Neural-network predictions for known or invented materials (not calculations):

[ML-DFT (r2SCAN)] intermetallic MnMgAuSn₂ (I4̄m2): imaginary dielectric function ε2 (interband only) at 0.75 eV = 38
[ML-DFT (r2SCAN)] lanthanum hafnium platinum phosphide (La₂HfPt₇P₃) (I4̄m2): imaginary dielectric function ε2 (interband only) at 0.75 eV = 23